ML-DFT (r2SCAN) predicts that Zn<sub>2</sub>CuRh<sub>2</sub>Sc (Cmmm, #65) has a ρ(300 K) of 12.0 μΩ·cm. ML-DFT (r2SCAN) predicts that LaSi<sub>3</sub> (I4/mmm, #139) has a ρ(300 K) of 40.6 μΩ·cm. ML-DFT (r2SCAN) gives Pt<sub>2</sub>BaNa<sub>2</sub> (P4<sub>2</sub>/mnm, #136) a ρ(300 K) of 33.8 μΩ·cm. ML-DFT (PBEsol) predicts that MnNb<sub>2</sub>B<sub>2</sub> (P4/mbm, #127) has a ρ(300 K) of 34.4 μΩ·cm. ML-DFT (r2SCAN) gives Sn<sub>6</sub>Mn<sub>4</sub>La (I-42m, #121) a ρ(300 K) of 138 μΩ·cm. ML-DFT (r2SCAN) gives BaSrGa (C2/m) a ρ(300 K) of 98 μΩ·cm. ML-DFT (r2SCAN) predicts that VFeCoSi (F-43m) has a ρ(300 K) of 57 μΩ·cm. ML-DFT (r2SCAN) predicts that Ce4Sc5Co5B4 (P4/mmm) has a ρ(300 K) of 100 μΩ·cm.